Machine-learning estimates, not calculations

Within ML-predicted r2SCAN+rVV10, I4/mcm TiSb2(112) on Im-3m W(110) is found to have an ideal work of separation of 3.35 J/m².

Within ML-predicted r2SCAN+rVV10, Fm-3m Pd(100) on R-3m HgIn(01-12) is found to have an ideal work of separation of 3.18 J/m².

the LaGa2 (10-12)/SrS (100) interface was studied in ML-predicted r2SCAN+rVV10 (remark: this method failed a lab check: work of separation), where its ideal work of separation equals 0.9 J/m².

Within ML-predicted r2SCAN+rVV10, the NaInS2 (10-14)/CaF2 (110) interface is found to have an ideal work of separation of 0.72 J/m².

Within ML-predicted r2SCAN+rVV10, the Cu2GeTe3 (121)/AgScO2 (0001) interface (remark: this method failed a lab check: work of separation) is found to have an ideal work of separation of 1.24 J/m².

Within ML-predicted r2SCAN+rVV10, the LiGa (100)/ZnFe2O4 (100) interface (remark: this method failed a lab check: work of separation) is found to have an ideal work of separation of 2.48 J/m².

the AlB2-type YSi2 (10-11)/TiGa3 (001) interface was studied in ML-predicted r2SCAN+rVV10, where its ideal work of separation equals 2.42 J/m².

Within ML-predicted r2SCAN+rVV10, R-3m Pt2Te3(0001) on F-43m CuI(110) (remark: this method failed a lab check: work of separation) is found to have an ideal work of separation of 0.2 J/m².

Within ML-predicted r2SCAN+rVV10, the NiGe (001)/InPO4 (011) interface (remark: this method failed a lab check: work of separation) is found to have an ideal work of separation of 1.25 J/m².

Within ML-predicted r2SCAN+rVV10, the RuGe (100)/SnO2 (101) interface is found to have an ideal work of separation of 1.66 J/m².

Im-3m W(110) on P4/mmm BaNb4O6(100) was studied in ML-predicted r2SCAN+rVV10, where its ideal work of separation equals 3.64 J/m².

Sb (0001) on a MnP-structured PdSi (111) substrate was studied in ML-predicted r2SCAN+rVV10 (remark: this method has passed no lab check, and failed one on pairs that react), where its ideal work of separation equals 0.99 J/m².

Within ML-predicted r2SCAN+rVV10, the WB2 (10-12)/Ti3Al (0001) interface is found to have an ideal work of separation of 5.08 J/m².

Within ML-predicted r2SCAN+rVV10, Tl (0001) on a Ca-terminated orthorhombic perovskite-structured CaZrO3 (010) substrate (remark: this method failed a lab check: a work of adhesion's change between two substrates) is found to have an ideal work of separation of 0.57 J/m².

Within ML-predicted r2SCAN+rVV10, the Li (110)/CaI2 (0001) interface (remark: this method failed a lab check: work of separation) is found to have an ideal work of separation of 0.21 J/m².

Within ML-predicted r2SCAN+rVV10, the Co2MnSi (110)/RuAl2 (111) interface (remark: this method failed a lab check: work of separation) is found to have an ideal work of separation of 3.31 J/m².

the Ti3O (0001)/AuZn (100) interface was studied in ML-predicted r2SCAN+rVV10, where its ideal work of separation equals 3.79 J/m².

Pnnm Pd2B(110) on Pm-3m BaMoO3(100) was studied in ML-predicted r2SCAN+rVV10, where its ideal work of separation equals 1.59 J/m².

the CdP2 (110)/Lu2WO6 (100) interface was studied in ML-predicted r2SCAN+rVV10, where its ideal work of separation equals 1.15 J/m².

Within ML-predicted r2SCAN+rVV10, the PtSn2 (111)/NaI (100) interface (remark: this method failed a lab check: work of separation) is found to have an ideal work of separation of 0.29 J/m².

I4/mmm Ba2SnO4(001) on R-3m Ba2PCl(10-14) was studied in ML-predicted r2SCAN+rVV10, where its ideal work of separation equals 0.57 J/m².

R-3c CaCO3(10-11) on C2/m NiPS3(001) was studied in ML-predicted r2SCAN+rVV10, where its ideal work of separation equals 0.34 J/m².

Within ML-predicted r2SCAN+rVV10, the PaIr3 (100)/AgGaS2 (101) interface (remark: this method failed a lab check: work of separation) is found to have an ideal work of separation of 2.6 J/m².

the HoHg (110)/LuNbO4 (010) interface was studied in ML-predicted r2SCAN+rVV10 (remark: this method failed a lab check: work of separation), where its ideal work of separation equals 1.36 J/m².